formula & symmetry & method & enthalpy of formation [eV atom⁻¹] \\
\hline
TiCu2Mg4 & Cmmm & ML-r2SCAN & -0.01 \\
orthorhombic Pd$_4$IrAg & Fddd, #70 & ML-r2SCAN & 0.06 \\
monoclinic AgBa$_2$ & C2/c, #15 & ML-HSE06+D3 & -0.14 \\
U3BiP4O18 & P-421m & ML-r2SCAN+U & -2.89 \\
PdSc & P63/mmc & ML-r2SCAN & -0.88 \\
Ti2MnNbZn7Rh & P4/mmm & ML-r2SCAN & -0.25 \\
orthorhombic DyNiGe$_2$ & Immm, #71 & ML-r2SCAN & -0.74 \\
orthorhombic SeRuCl$_6$ & Fdd2, #43 & ML-r2SCAN+U & -0.58 \\
rhombohedral Cu$_3$Sn$_3$S$_8$ & R$\bar{3}$m, #166 & ML-r2SCAN+rVV10 & -0.43 \\
tetragonal SrPt$_2$InSi & P4/nmm, #129 & ML-r2SCAN & -0.93 \\
MgCa4 & C2/m & ML-r2SCAN & 0.00 \\
trigonal K$_2$LiRhBr$_6$ & P$\bar{3}$m1, #164 & ML-r2SCAN+rVV10 & -1.36 \\
tetragonal Ca$_6$CuSi$_{12}$Ni$_8$Rh$_9$ & P4/mbm, #127 & ML-r2SCAN & -0.80 \\
Ag3SbO3 & P21/c & ML-r2SCAN & -0.68 \\
rhombohedral La$_8$P$_3$SeS$_4$ & R$\bar{3}$m, #166 & ML-r2SCAN & -2.25 \\
orthorhombic Mg$_3$AlSb$_3$ & Pnma, #62 & ML-r2SCAN+rVV10 & -0.33 \\
monoclinic Fr$_3$Hg$_2$PtW$_3$Cl$_{17}$ & C2, #5 & ML-r2SCAN+rVV10 & -1.31 \\
monoclinic Sb$_2$CaNpSe$_4$ & P2/m, #10 & ML-r2SCAN+rVV10 & -1.16 \\
hexagonal Ca$_3$La$_4$YSb$_6$ & P6$_3$mc, #186 & ML-r2SCAN+rVV10 & -1.35 \\
monoclinic NdGeBiSe$_5$ & C2, #5 & ML-r2SCAN+rVV10 & -0.92 \\
monoclinic barium tellurite & P2$_1$/m, #11 & ML-r2SCAN+rVV10 & -2.14 \\
rhombohedral TiAl$_6$CrO$_{12}$ & R$\bar{3}$m, #166 & ML-r2SCAN+U+rVV10 & -3.20 \\
V3Si3Mo5W & I4/mcm & ML-r2SCAN & -0.40 \\
tetragonal AgBrAl$_2$Te$_4$ & I$\bar{4}$2m, #121 & ML-r2SCAN+rVV10 & -0.41 \\
cubic LuPtRhWN$_2$ & F$\bar{4}$3m, #216 & ML-LDA & -0.78 \\
orthorhombic palladium monoxide & Pbca, #61 & ML-r2SCAN+U & -0.59 \\
tetragonal Cu$_9$Sb$_{20}$Ru$_6$ & P4$_2$/mcm, #132 & ML-r2SCAN & -0.06 \\
orthorhombic Ca$_2$HfZn$_8$Cu$_9$ & Immm, #71 & ML-r2SCAN & -0.15 \\
orthorhombic Ag$_3$Au$_5$ & Pmm2, #25 & ML-r2SCAN & -0.06 \\
monoclinic C$_{13}$H$_8$ClNO$_4$ & Cc, #9 & ML-r2SCAN+rVV10 & -0.19 \\
tetragonal Y$_6$Hf$_{12}$Zn$_6$Co$_8$Mo & P4/mmm, #123 & ML-r2SCAN & -0.23 \\
monoclinic Hf$_2$Pd$_2$BiSb & Pm, #6 & ML-r2SCAN & -0.72 \\